Machine-learning estimates, not calculations

Compound  Functional  Remark  Work of separation [J/m²]
Pmmn Cu3Al(021) on Pmn21 Cu2CdSiSe4(010)  estimated r2SCAN+rVV10  this method failed a lab check: work of separation  1
ScPt (110) (Pm-3m)/Al4CO4 (110) (Cmc2_1)  estimated r2SCAN+rVV10  this method failed a lab check: work of separation  1.5